{"compound": "HfFe3P4", "space_group": "I4/mmm", "method": "ML-r²SCAN", "volumetric mass density [g/cm3]": 7.5}